# Neural-network predictions for possibly hypothetical materials (not calculations)

[ML-r2SCAN] ScRhCu2(10-10) in #186: work function = 3.70 eV
[ML-r2SCAN+rVV10] Zn0.32Sn0.31Mg0.23Ge0.14O1.45 glass (remark: a learned potential made the glass): formation energy = -1.94 eV/atom
[ML-r2SCAN+rVV10] TiO2-terminated SrTiO3(001) covered by V(110) (remark: this method failed a lab check): work of separation = 2.98 J/m²
[ML-r2SCAN+rVV10] GdAg2(10-10) in #194: surface energy = 1.27 J/m²
[ML-r2SCAN+rVV10] Bi2HfS5(010) in #55: ionization energy = 5.97 eV
[ML-r2SCAN+rVV10] Zr0.73La0.16Ti0.11O1.92 glass (remark: a learned potential made the glass): density = 5.50 g/cm³
[ML-r2SCAN] Ag8GeS6 in #33: hole mass = 2.25 m_e
[ML-r2SCAN+rVV10] AgZn2BTe4 in #121, interchange of one Ag atom and one Zn atom, charge: 0: energy to exchange two nearby atoms = 0.24 eV
[ML-r2SCAN+rVV10] CsK2BaSr2Sb3 in P-1: mean lattice thermal conductivity with one isotope of each element at 300 K by the Boltzmann equation in r2SCAN = 0.52 W/(m K)
[ML-r2SCAN+rVV10 with HSE06 band edges] hexagonal Ru(10-11)/orthorhombic As2O5(100) (remark: this method failed a lab check): electron barrier = 0.16 eV
[ML-r2SCAN] tungstia (WO3) in #176, (21-30) facet: surface energy = 0.29 J/m²
[ML-r2SCAN] Na3Pa3As2P4 in #164: formation energy = -1.02 eV per atom
[ML-HSE06+SOC] Si/Al0.625Ga0.375As0.375Sb0.625 on InP(001) (remark: this method failed a lab check): electron barrier from the first layer into the second = 1.06 eV
[ML-r2SCAN] HfRh–a-HfSiO4 interface (remark: a learned potential made the glass): unrelaxed work of separation = 2.36 J/m²
[ML-r2SCAN] Ta3B4 on InP(001): interface energy = 1.36 J/m²
[ML-r2SCAN] CeHfN3H in #156: electron effective mass = 17.7 electron masses
[ML-r2SCAN+rVV10] CdLa2Te4 in P2/m: electron effective mass = 0.42 electron masses
[ML-r2SCAN+U] FeMn6O7 in R3: shear modulus = 43.6 GPa
[ML-r2SCAN] Ca2La3GaSi2O12 in I41/acd, (101) surface: surface energy = 1.32 J/m²
[ML-r2SCAN] CaMgMo2N4 in #11: formation energy = -0.94 eV per atom
[ML-r2SCAN] CdAl3SiN5 in #4: electronic permittivity by r2SCAN = 4.64
[ML-r2SCAN] PbAuNbO5 in #15: hole mass = 1.81 m_e
[an ML model of a learned potential] La0.61Ta0.24Si0.15O1.815 glass: density = 6.09 g/cm³
[ML-r2SCAN+rVV10] amorphous Si57Ni43 at 2.757 g/cm³ (remark: a learned potential made the glass): formation energy = -0.05 eV/atom
[ML-r2SCAN+rVV10] monolayer PbI2 on Ag(100): unrelaxed work of separation = 0.40 J/m²
[ML-r2SCAN] LuAgHfSe4(110) in #91: ionization energy = 5.65 eV
[ML-r2SCAN] Zn2As3P3O18 in #6: hole mass = 4.9 m_e
[ML-r2SCAN+rVV10] hafnium triselenide (HfSe3) in #11, (111) facet: work function = 5.27 eV
[an ML model of a dielectric-dependent hybrid+SOC] LaScO3/BiGa0.5In0.5O3 on SrHf0.25Ti0.75O3(001) (remark: this method failed a lab check): hole barrier from the first layer into the second = -0.92 eV
[ML-r2SCAN] Y2Tm4Ir13C5 in #64 (remark: 4f levels left out): predicted band gap = 0.00 eV
[ML-PBEsol] CrGe2 in #180: shear modulus = 108 GPa
[an ML model of the study of adsorption in HSE06 (starting from r2SCAN's structures)] Hf2Ta10Sn9C3(111) in #2: adsorption energy of C by HSE06 = 1.77 eV